Estimated by a model fitted to DFT

crystal; space group; case; method; remark; result
hexagonal La2O3; P-3m1; Ca on La's site next to Ga on La's site; surrogate HSE06; -; binding energy (positive if they attract) (between neutral defects) 0.34 eV
monoclinic ZrO2; P21/c; Ca on Zr's site next to interstitial Cu; ML-predicted HSE06; -; binding energy (positive if they attract) (between neutral defects) 5.79 eV
monoclinic hafnium oxide; P2₁/c, monoclinic; pair made of an interstitial fluorine atom and an interstitial lithium atom; ML-predicted HSE06; -; binding energy (positive if they attract) (between neutral defects) 4.83 eV
IGZO; P2/m, monoclinic; pair made of a calcium substitutional on gallium and a rhenium substitutional on zinc, ordered alloy phase; surrogate HSE06; -; binding energy (positive if they attract) (between neutral defects) 2.93 eV
zinc blende gallium arsenide; -; pair made of a cadmium substitutional on gallium and an antimony substitutional on gallium; ML-HSE06; -; binding energy (positive if they attract) (Cd_Ga(-1) + Sb_Ga(+2) → Cd_Ga–Sb_Ga(+1)) 0.54 eV
wurtzite aluminum nitride; -; pair made of an interstitial carbon atom and an interstitial chromium atom; ML-predicted HSE06; -; binding energy (positive if they attract) (C_i(+1) + Cr_i(+2) → C_i–Cr_i(+3)) -0.12 eV
wurtzite beryllium oxide; -; pair made of an interstitial carbon atom and an interstitial copper atom; ML-HSE06; shallow levels aren't counted; transition level above valence band (+1/0) 5.16 eV
4H-silicon carbide; P6₃mc, hexagonal; pair made of an arsenic substitutional on silicon and a magnesium substitutional on silicon; ML-predicted HSE06; -; binding energy (positive if they attract) (Fermi level at the conduction band's bottom) 0.9 eV
θ-alumina; C2/m, monoclinic; pair made of a boron substitutional on aluminum and a titanium substitutional on aluminum; ML-HSE06; shallow levels aren't counted; transition level below conduction band (0/-1) 1.01 eV
cubic diamond (carbon); -; pair made of a substitutional tin atom and an interstitial cobalt atom; estimated HSE06; shallow levels aren't counted; transition level above valence band (0/-1) 4.11 eV
fcc rhodium; -; diffusion of rhodium-site rhenium via rhodium vacancies; ML-estimated r2SCAN; -; migration barrier 2.06 eV
MgO; Fm-3m; Ge migration by the interstitial mechanism, rock-salt, charge +4; ML-predicted HSE06; -; migration barrier 2.39 eV
Si; Fd-3m; Re migration by the interstitial mechanism, diamond-cubic, charge +3; surrogate r2SCAN; -; migration barrier 1.63 eV
β-Ga2O3; C2/m; Mo on Ga's site next to interstitial O; ML-HSE06; shallow levels aren't counted; transition level above valence band (0/-1) 3.08 eV
zircon-type hafnium silicate; -; Cᵢ migration, q = +2; ML-HSE06; -; migration barrier 1.85 eV
fcc gold; -; diffusion of gold-site beryllium via gold vacancies; surrogate r2SCAN; -; migration barrier 0.31 eV